formula  symmetry  functional  modulus of rigidity [GPa]
tetragonal Sr2Ag3InGa4  P-4m2, #115  ML-r2SCAN  25.0